Approximate values from a learned model for materials that may not exist (not simulated directly).

[an ML model of a dielectric-dependent hybrid+SOC] interface of YGaO₃ with CaTiO₃, pseudomorphic on AgTaO₃(001) (remark: this method failed a lab check): band offset VBM(YGaO₃) − VBM(CaTiO₃) = -0.19 eV
[an ML model of a dielectric-dependent hybrid+SOC] interface of KTaO₃ with LaAl₀.₂₅Lu₀.₇₅O₃, pseudomorphic on LaAl₀.₅Y₀.₅O₃(001) (remark: this method failed a lab check): band offset VBM(KTaO₃) − VBM(LaAl₀.₂₅Lu₀.₇₅O₃) = -0.48 eV
[an ML model of a dielectric-dependent hybrid+SOC] interface of LaGaO₃ with CaSn₀.₂₅Ti₀.₇₅O₃, pseudomorphic on LaGaO₃(001) (remark: this method failed a lab check): band offset VBM(LaGaO₃) − VBM(CaSn₀.₂₅Ti₀.₇₅O₃) = 0.10 eV
[an ML model of a dielectric-dependent hybrid+SOC] interface of Ba₀.₅Sr₀.₅TiO₃ with K₀.₅Na₀.₅NbO₃, pseudomorphic on Sr₀.₅Pb₀.₅Zr₀.₂₅Sn₀.₇₅O₃(001) (remark: this method failed a lab check): band offset VBM(Ba₀.₅Sr₀.₅TiO₃) − VBM(K₀.₅Na₀.₅NbO₃) = 0.13 eV
[an ML model of a dielectric-dependent hybrid+SOC] La0.5Bi0.5Ga0.5Y0.5O3/LaScO3 on La0.5Bi0.5Al0.25In0.75O3(001) (remark: this method failed a lab check): band offset VBM(La₀.₅Bi₀.₅Ga₀.₅Y₀.₅O₃) − VBM(LaScO₃) = 0.60 eV
[an ML model of a dielectric-dependent hybrid+SOC] interface of Y₀.₅Bi₀.₅ScO₃ with SrZrO₃, pseudomorphic on Sr₀.₅Pb₀.₅Hf₀.₇₅Ge₀.₂₅O₃(001) (remark: this method failed a lab check): band offset VBM(Y₀.₅Bi₀.₅ScO₃) − VBM(SrZrO₃) = 1.30 eV
[an ML model of a dielectric-dependent hybrid+SOC] KTaO3/Ba0.5Pb0.5TiO3 on CaZrO3(001) (remark: this method failed a lab check): band offset VBM(KTaO₃) − VBM(Ba₀.₅Pb₀.₅TiO₃) = -0.88 eV
[an ML model of a dielectric-dependent hybrid+SOC] interface of KTa₀.₇₅Nb₀.₂₅O₃ with SrZrO₃, pseudomorphic on SrSnO₃(001) (remark: this method failed a lab check): band offset VBM(KTa₀.₇₅Nb₀.₂₅O₃) − VBM(SrZrO₃) = 0.48 eV
[an ML model of a dielectric-dependent hybrid+SOC] β-Al0.5In0.25Ga1.25O3/β-Al1.5Ga0.5O3 on β-Ga2O3(−201) (remark: this method failed a lab check): band offset VBM(β-Al₀.₅In₀.₂₅Ga₁.₂₅O₃) − VBM(β-Al₁.₅Ga₀.₅O₃) = 0.52 eV
[an ML model of a dielectric-dependent hybrid+SOC] interface of β-AlIn₀.₅Ga₀.₅O₃ with β-In₀.₂₅Ga₁.₇₅O₃, pseudomorphic on β-AlGaO₃(001) (remark: this method failed a lab check): band offset VBM(β-AlIn₀.₅Ga₀.₅O₃) − VBM(β-In₀.₂₅Ga₁.₇₅O₃) = 0.05 eV
[an ML model of a dielectric-dependent hybrid+SOC] β-In0.5Ga1.5O3/β-Al0.25In0.25Ga1.5O3 on β-AlGaO3(001) (remark: this method failed a lab check): band offset VBM(β-In₀.₅Ga₁.₅O₃) − VBM(β-Al₀.₂₅In₀.₂₅Ga₁.₅O₃) = 0.14 eV
[an ML model of a dielectric-dependent hybrid+SOC] interface of Ba₀.₅Pb₀.₅TiO₃ with AgTaO₃, pseudomorphic on SrTiO₃(001) (remark: this method failed a lab check): band offset VBM(Ba₀.₅Pb₀.₅TiO₃) − VBM(AgTaO₃) = 0.46 eV
[an ML model of a dielectric-dependent hybrid+SOC] interface of KNbO₃ with SrZr₀.₇₅Ti₀.₂₅O₃, pseudomorphic on SrTiO₃(001) (remark: this method failed a lab check): band offset VBM(KNbO₃) − VBM(SrZr₀.₇₅Ti₀.₂₅O₃) = 0.24 eV
[an ML model of a dielectric-dependent hybrid+SOC] interface of Ba₀.₅Pb₀.₅Sn₀.₅Ti₀.₅O₃ with KNbO₃, pseudomorphic on BiScO₃(001) (remark: this method failed a lab check): band offset VBM(Ba₀.₅Pb₀.₅Sn₀.₅Ti₀.₅O₃) − VBM(KNbO₃) = 0.20 eV
[an ML model of a dielectric-dependent hybrid+SOC] β-Al0.75In0.5Ga0.75O3/β-Al0.25Ga1.75O3 on β-Al0.75Ga1.25O3(−201) (remark: this method failed a lab check): band offset VBM(β-Al₀.₇₅In₀.₅Ga₀.₇₅O₃) − VBM(β-Al₀.₂₅Ga₁.₇₅O₃) = 0.38 eV
[an ML model of a dielectric-dependent hybrid+SOC] interface of PbSnO₃ with KNbO₃, pseudomorphic on BaZr₀.₅Sn₀.₅O₃(001) (remark: this method failed a lab check): band offset VBM(PbSnO₃) − VBM(KNbO₃) = 0.12 eV